{"compound": "FeMoO4Br", "space_group": "P4/nmm", "method": "ML-r²SCAN+U and HSE06", "birefringence magnitude": 0.139}
{"compound": "BaSrSF2", "space_group": "Amm2", "method": "ML-r²SCAN", "birefringence magnitude": 0.136}
{"compound": "SmInTeO6", "space_group": "P-31c", "method": "ML-r²SCAN", "birefringence magnitude": 0.081}
{"compound": "Bi25VO40", "space_group": "C2", "method": "ML-HSE06", "birefringence magnitude": 0.023}
{"compound": "LiAlGeO4", "space_group": "P21/m", "method": "ML-r²SCAN", "birefringence magnitude": 0.059}
{"compound": "RaScSbO5", "space_group": "C2/c", "method": "ML-r²SCAN", "birefringence magnitude": 0.051}
{"compound": "Pd8O4BrCl7", "space_group": "Pmm2", "method": "ML-HSE06, on the structure from r²SCAN+rVV10, of the electrons alone, at long wavelengths", "birefringence magnitude": 0.276}
{"compound": "pseudo-hollandite TlCr5S8", "method": "ML-r²SCAN and HSE06", "birefringence magnitude": 0.229}
{"compound": "NdLa2O4Cl", "space_group": "P4/mmm", "method": "ML-r²SCAN", "birefringence magnitude": 0.042}
{"compound": "GaYO3", "space_group": "C2/c", "method": "ML-r²SCAN, of the electrons alone, at long wavelengths", "birefringence magnitude": 0.045}
{"compound": "ZnGeSiSe", "space_group": "P3m1", "method": "ML-r²SCAN and r²SCAN+rVV10", "birefringence magnitude": 0.130}
{"compound": "InPO4", "space_group": "C2/m", "method": "ML-HSE06, of the electrons alone, at long wavelengths", "birefringence magnitude": 0.045}
{"compound": "Na8PrNd7Ge8S32", "space_group": "P-6", "method": "ML-HSE06", "birefringence magnitude": 0.020}
{"compound": "LiVO3", "space_group": "R3c", "method": "ML-r²SCANh, of the electrons alone, at long wavelengths", "birefringence magnitude": 0.276}
{"compound": "BaLaCuTe3", "space_group": "Cmcm", "method": "ML-r²SCAN and r²SCAN+rVV10", "birefringence magnitude": 0.176}
{"compound": "Lu7YO12", "space_group": "I212121", "method": "ML-r²SCAN and HSE06", "birefringence magnitude": 0.000}
{"compound": "Sr2LuNbO6", "space_group": "P21/c", "method": "ML-HSE06", "birefringence magnitude": 0.011}
{"compound": "Ba9Ra6Ga10Te30", "space_group": "R-3", "method": "ML-r²SCANh, of the electrons alone, at long wavelengths", "birefringence magnitude": 0.039}
{"compound": "CeHf4ZrO12", "space_group": "P2_1/c", "method": "ML-HSE06", "birefringence magnitude": 0.058}
{"compound": "BeZnSn2As4", "space_group": "I-42m", "method": "ML-r²SCAN", "birefringence magnitude": 0.054}
{"compound": "MgSnSeO6", "space_group": "P4_2nm", "method": "ML-HSE06", "birefringence magnitude": 0.077}
{"compound": "CuSb2ScSe4", "space_group": "I-42m", "method": "ML-r²SCAN+U and PBEsol+U", "birefringence magnitude": 0.492}
{"compound": "Sr3S3As4P2", "space_group": "P-62m", "method": "ML-r²SCAN and r²SCAN+rVV10", "birefringence magnitude": 0.543}
{"compound": "Mg3SrSb2O9", "space_group": "P-1", "method": "ML-r²SCAN", "birefringence magnitude": 0.030}
{"compound": "NaMnMoO4F", "space_group": "C2/c", "method": "ML-r²SCAN+U and HSE06", "birefringence magnitude": 0.059}
{"compound": "AlCr2NbO6", "space_group": "R3", "method": "ML-HSE06", "birefringence magnitude": 0.044}
{"compound": "K7Rb7Ca3Ag7SbP8", "space_group": "P2_1/m", "method": "ML-HSE06", "birefringence magnitude": 0.323}
{"compound": "Al2Te2O7", "space_group": "I-4", "method": "ML-HSE06", "birefringence magnitude": 0.090}
{"compound": "Sr5Te3O14", "space_group": "Cmce", "method": "ML-HSE06", "birefringence magnitude": 0.027}
{"compound": "NbOF3", "space_group": "C2", "method": "ML-r²SCAN and r²SCAN+rVV10", "birefringence magnitude": 0.260}
{"compound": "YbO(OH)", "space_group": "P21/m", "method": "ML-r²SCAN and HSE06", "birefringence magnitude": 0.054}
{"compound": "Mg3Mn4O7", "space_group": "P-1", "method": "ML-r²SCAN", "birefringence magnitude": 0.026}